Machine-learning estimates, not calculations

When the N_O-Mn_i pair in HfO2 (space group Pca21) is calculated with ML-predicted HSE06, the binding energy associated with N_O(-1) + Mn_i(0) → N_O–Mn_i(-1) is 0.27 eV.